Machine-learned estimates follow: all values approximate what the named method would give, and none is a calculation or measurement. Some random noise has been added.

Based on ML-predicted r2SCAN, the separation energy per unit area (after relaxation, impurity kept on the side that minimizes the energy) for the Ag(111)/SrO-ended cubic perovskite-type SrTiO3(001) junction incorporating 9.9e14 F atoms per square centimetre (remark: not checked against measurements) is estimated at 1.1 J/m2.
For reference, the ML-predicted r2SCAN+rVV10 relaxed work of separation (cost per unit area of detaching the film, with the impurity on the more favourable face) for an overlayer of Ag(001) on Ti2N(101) (anti-rutile structure) with an amount of Mn equivalent to 0.45 ML at the buried interface (remark: this method has passed no lab check, and failed one on pairs that react) is about 2.7 J/m2.
For TiN(001) on fluorite-type CaF2(110) with an amount of H equivalent to 0.61 ML between them (remark: this method failed a lab check: a work of adhesion's change between two substrates), the separation energy per unit area (after relaxation, impurity kept on the side that minimizes the energy) expected from ML-predicted r2SCAN+rVV10 is 0.34 J/m².
Note that the ML-predicted r2SCAN+rVV10 relaxed work of separation for Ni(001) on zinc blende-type SiC(110) with 12.1 atoms of Mg per square nanometre trapped beneath the film (remark: this method failed its lab check) is 2.4 J/m².
Entry for FeB-type TiB(210) covered first with an amount of Cl equivalent to 0.11 ML and then with TiN(001) (remark: not checked against measurements): ML-predicted r2SCAN relaxed work of separation (impurity left on the energetically preferred surface) = about 0.3 J/m².
We consider an interface holding 13.6 atoms of B per square nanometre between In(101) and YF3(010) (β-YF3 structure) (remark: not checked against measurements), for which the ML-predicted r2SCAN work of separation (relaxed, with the impurity staying on whichever surface gives the lower energy) is 0.16 J/m².
[ML-predicted r2SCAN] The relaxed film-substrate work of separation for the CuPd(110)/zircon-type YVO4(100) junction incorporating a sheet density of 5.6e14 F atoms per cm² (remark: not checked against measurements) is about 1.00 J/m2.
Based on ML-predicted r2SCAN, the interfacial work of separation (both surfaces relaxed, impurity retained by the one that binds it more strongly) for Au(111)/Sc2O3(110) (bixbyite structure) with O at 8.8 atoms per nm² between film and substrate (remark: not checked against measurements) is estimated at 1.03 J/m2.
If ML-predicted r2SCAN is used for an overlayer of Cr(110) on anti-CdI2-type Ta2C(0001) with an amount of F equivalent to 0.69 ML at the buried interface (remark: not checked against measurements), the resulting relaxed work of separation is about 1.2 J/m².
